These calculated values have been blurred a little, so none is exact

{"compound": "IGZO (InGaZnO4)", "space_group": "P2/m, no. 10", "system": "(Mg_Zn–Li_Zn) defect complex, chemically ordered alloy", "method": "approximate hybrid DFT (HSE06)", "transition level below conduction band (0/-1) [eV]": 2.42}
{"compound": "θ-Al2O3", "space_group": "C2/m", "system": "N on O's site next to a vacancy of Al", "method": "approximate hybrid DFT (HSE06)", "remark": "N_O–v_Al(-3) may not be converged; N_O–v_Al can rearrange into a lower defect", "transition level below conduction band (-2/-3) [eV]": 3.02}
{"compound": "4H-silicon carbide", "space_group": "P6_3mc, no. 186", "system": "(V_Si–F_C) defect complex", "method": "approximate hybrid DFT (HSE06)", "transition level below conduction band (+1/0) [eV]": 1.5}